Predictions of a model fitted to DFT (not calculations):

ML-r2SCAN+rVV10 gives P-6m2 ZrTe(10-10) on I4/mmm TiGa3(001) (remark: this method failed a lab check) a work of separation of 1.27 J/m². ML-r2SCAN+rVV10 gives I41/amd Sn(100) on Fm-3m Pd(110), fit 3 (remark: this method failed a lab check) a work of separation of 3.57 J/m². ML-r2SCAN+rVV10 gives WN(10-10) (P-6m2) deposited on InGaAs2(100) (P-4m2) [zincblende (110)] (remark: this method failed a lab check) a work of separation of 0.53 J/m². ML-r2SCAN+rVV10 predicts that P63/mcm Ti5Si3(10-10) on Pm-3m SrTiO3(110) (remark: this method failed a lab check) has a work of separation of 2.66 J/m².